Estimates for ideal, clean interfaces

tetragonal Zr9S2(001)/tetragonal CoPt(001)
functional: ML-estimated r2SCAN+rVV10
work of separation W_sep: 4.63 J/m²

cubic ZrRu(100)/cubic Mg2Si(111)
functional: ML-estimated r2SCAN+rVV10
remark: this method failed a lab check: work of separation
work of separation W_sep: 3.42 J/m²

cubic RuAl(100)/trigonal Ge2As2Te5(0001)
functional: ML-estimated r2SCAN+rVV10
remark: this method failed a lab check: work of separation
work of separation W_sep: 3.07 J/m²

cubic LaMg2(111)/cubic NdHg(111)
functional: ML-estimated r2SCAN+rVV10
work of separation W_sep: 1.83 J/m²

cubic Co2FeAl(100)/hexagonal Ru(10-10)
functional: ML-estimated r2SCAN+rVV10
work of separation W_sep: 4.98 J/m²

tetragonal Mn2Au(001)/tetragonal Ti4O5(001)
functional: ML-estimated r2SCAN+rVV10
work of separation W_sep: 2.4 J/m²

hexagonal Nb3S4(10-10)/cubic Ni(100)
functional: ML-estimated r2SCAN+rVV10
work of separation W_sep: 2.29 J/m²

R-3m Sb2Te3(0001) on Pnma GeSe(001)
functional: ML-estimated r2SCAN+rVV10
work of separation W_sep: 0.25 J/m²

hexagonal Ta4AlC3(0001)/trigonal Er2O2Se(0001)
functional: ML-estimated r2SCAN+rVV10
remark: this method failed a lab check: work of separation
work of separation W_sep: 2.07 J/m²

orthorhombic TiSi(001)/cubic Ta(100)
functional: ML-estimated r2SCAN+rVV10
work of separation W_sep: 4.21 J/m²

cubic HfC(100)/monoclinic Ni3Sn4(100)
functional: ML-estimated r2SCAN+rVV10
work of separation W_sep: 2.47 J/m²

Na(110) deposited on C(111) (diamond type)
functional: ML-estimated r2SCAN+rVV10
remark: this method failed its lab check
work of separation W_sep: 0.88 J/m²

P4/mmm NbRu(101) on Pnma CaSnO3(010)
functional: ML-estimated r2SCAN+rVV10
remark: this method failed a lab check: work of separation
work of separation W_sep: 3.35 J/m²

tetragonal Ni2B(110)/trigonal SrMg2N2(0001)
functional: ML-estimated r2SCAN+rVV10
remark: this method failed a lab check: work of separation
work of separation W_sep: 2.23 J/m²

cubic CoAl(110)/tetragonal Zr5Te4(100)
functional: ML-estimated r2SCAN+rVV10
work of separation W_sep: 1.21 J/m²

La(001) deposited on spinel-type ZnAl2O4(001)
functional: ML-estimated r2SCAN+rVV10
remark: this method failed a lab check: a work of adhesion's change between two substrates
work of separation W_sep: 1.68 J/m²

cubic LaSn3(100)/orthorhombic WP2(010)
functional: ML-estimated r2SCAN+rVV10
work of separation W_sep: 1.63 J/m²

cubic Cu15Si4(110)/cubic K(110)
functional: ML-estimated r2SCAN+rVV10
work of separation W_sep: 1.23 J/m²

monoclinic NbTe2(20-1)/tetragonal TaP(001)
functional: ML-estimated r2SCAN+rVV10
work of separation W_sep: 2.43 J/m²

monoclinic NbAs2(001)/hexagonal Sc5Ge3(10-10)
functional: ML-estimated r2SCAN+rVV10
work of separation W_sep: 3.11 J/m²

cubic Nb(110)/tetragonal Hf3Ge2(100)
functional: ML-estimated r2SCAN+rVV10
work of separation W_sep: 3.6 J/m²

Pm-3m CuAu3(110) on R-3m TlErS2(0001)
functional: ML-estimated r2SCAN+rVV10
remark: this method failed a lab check: work of separation
work of separation W_sep: 0.68 J/m²

tetragonal Zr3Te(110)/cubic Mg2GeO4(110)
functional: ML-estimated r2SCAN+rVV10
remark: this method failed a lab check: work of separation
work of separation W_sep: 3.08 J/m²

hexagonal VB2(10-12)/cubic Pt(100)
functional: ML-estimated r2SCAN+rVV10
work of separation W_sep: 5.01 J/m²

tetragonal FePt(101)/orthorhombic YGe(111)
functional: ML-estimated r2SCAN+rVV10
work of separation W_sep: 2.76 J/m²

Cu3Au(111) deposited on FeSi-type RhSi(001)
functional: ML-estimated r2SCAN+rVV10
remark: this method has passed no lab check, and failed one on pairs that react
work of separation W_sep: 2.71 J/m²

cubic ScS(100)/orthorhombic SrHfO3(101)
functional: ML-estimated r2SCAN+rVV10
remark: this method failed a lab check: work of separation
work of separation W_sep: 0.95 J/m²

P63/mmc Hf3Al3C5(0001) on R-3m PtCoO2(11-20)
functional: ML-estimated r2SCAN+rVV10
work of separation W_sep: 3.59 J/m²

cubic ScAl3(111)/trigonal BaZnO2(0001)
functional: ML-estimated r2SCAN+rVV10
remark: this method failed a lab check: work of separation
work of separation W_sep: 1.36 J/m²

tetragonal Mo2B(101)/cubic Al(111)
functional: ML-estimated r2SCAN+rVV10
work of separation W_sep: 3.82 J/m²

cubic CoGa(111)/TiSi2(001) (Fddd)
functional: ML-estimated r2SCAN+rVV10
work of separation W_sep: 4.2 J/m²

V(110) deposited on orthorhombic perovskite-type YAlO3(010)
functional: ML-estimated r2SCAN+rVV10
remark: this method failed a lab check: a work of adhesion's change between two substrates
work of separation W_sep: 3.09 J/m²